Output of a DFT surrogate (not simulated directly)

ML-r²SCAN with hybrid band edges predicts that a-N0.8Hf0.2O2.4/Si (remark: a learned potential made the glass; this method failed a lab check) has an electron barrier of 1.74 eV.
ML-r²SCAN with hybrid band edges gives amorphous Si0.7Mg0.3O1.7 on 4H-SiC (remark: a learned potential made the glass; this method failed a lab check) an electron barrier of 2.34 eV.
ML-r²SCAN with hybrid band edges predicts that a-Nd0.6Ta0.4O1.9/GaAs (remark: a learned potential made the glass; this method failed a lab check; 4f levels left out) has an electron barrier of 1.88 eV.
ML-r²SCAN with hybrid band edges gives amorphous Hf0.8P0.2O2.1 on GaN (remark: a learned potential made the glass; this method failed a lab check) an electron barrier of 2.48 eV.
ML-r²SCAN with hybrid band edges predicts that a-Be0.6Hf0.4O1.4/GaAs (remark: a learned potential made the glass; this method failed a lab check) has an electron barrier of 2.59 eV.
ML-r²SCAN with hybrid band edges predicts that amorphous Bi0.7Ga0.3O1.65 on GaN (remark: a learned potential made the glass; this method failed a lab check) has an electron barrier of 0.46 eV.
ML-r²SCAN with hybrid band edges predicts that a-Si0.5In0.5O1.5N0.17/GaN (remark: a learned potential made the glass; this method failed a lab check) has an electron barrier of 0.22 eV.
ML-r²SCAN with hybrid band edges predicts that a-Pr0.9Mg0.1O1.45/InAs (remark: a learned potential made the glass; this method failed a lab check; 4f levels left out) has an electron barrier of 3.12 eV.
ML-r²SCAN with hybrid band edges gives amorphous Si0.7Al0.3O1.13Cu0.48 on 3C-SiC (remark: a learned potential made the glass; this method failed a lab check) an electron barrier of 2.51 eV.
ML-r²SCAN with hybrid band edges gives a-GeO0.8N0.8/GaN (remark: a learned potential made the glass; this method failed a lab check) an electron barrier of 0.55 eV.
ML-r²SCAN with hybrid band edges predicts that amorphous Si0.8Y0.2O1.16N0.5 on 4H-SiC (remark: a learned potential made the glass; this method failed a lab check) has an electron barrier of 1.99 eV.
ML-r²SCAN with hybrid band edges predicts that a-Ba0.7Nb0.3O1.45/GaN (remark: a learned potential made the glass; this method failed a lab check) has an electron barrier of 1.47 eV.
ML-r²SCAN with hybrid band edges gives a-PTaO5/1L-MoSe2 (remark: a learned potential made the glass; this method failed a lab check) an electron barrier of 0.57 eV.
ML-r²SCAN with hybrid band edges predicts that a-GaScO3/1L-MoS2 (remark: a learned potential made the glass; this method failed a lab check) has an electron barrier of 1.72 eV.
ML-r²SCAN with hybrid band edges gives a-In0.9Ta0.1O1.6/GaN (remark: a learned potential made the glass; this method failed a lab check) an electron barrier of -1.25 eV.
ML-r²SCAN with hybrid band edges predicts that a-Ga0.8Ba0.2O1.4/4H-SiC (remark: a learned potential made the glass; this method failed a lab check) has an electron barrier of -0.60 eV.
ML-r²SCAN with hybrid band edges predicts that amorphous Ba2Dy2O5 on monolayer MoS2 (remark: a learned potential made the glass; this method failed a lab check; 4f levels left out) has an electron barrier of 3.19 eV.
ML-r²SCAN with hybrid band edges gives a-Hf0.9Mg0.1O1.9/GaN (remark: a learned potential made the glass; this method failed a lab check) an electron barrier of 1.90 eV.
ML-r²SCAN with hybrid band edges predicts that a-Ti0.6Y0.4O1.8/GaN (remark: a learned potential made the glass; this method failed a lab check) has an electron barrier of 0.94 eV.
ML-r²SCAN with hybrid band edges predicts that amorphous Ti0.6Ta0.4O2.2 on InGaP2 (remark: a learned potential made the glass; this method failed a lab check) has an electron barrier of 0.83 eV.
ML-r²SCAN with hybrid band edges gives amorphous Tm0.8Ti0.2O1.6 on Si (remark: a learned potential made the glass; this method failed a lab check; 4f levels left out) an electron barrier of 1.42 eV.
ML-r²SCAN with hybrid band edges predicts that a-Ti0.8Ga0.2O1.63N0.18/1L-WS2 (remark: a learned potential made the glass; this method failed a lab check) has an electron barrier of 0.12 eV.
ML-r²SCAN with hybrid band edges gives amorphous In0.6Dy0.4O1.5 on GaN (remark: a learned potential made the glass; this method failed a lab check; 4f levels left out) an electron barrier of -0.81 eV.
ML-r²SCAN with hybrid band edges gives a-Sm0.5Ga0.5O1.09N0.27/GaN (remark: a learned potential made the glass; this method failed a lab check; 4f levels left out) an electron barrier of 0.87 eV.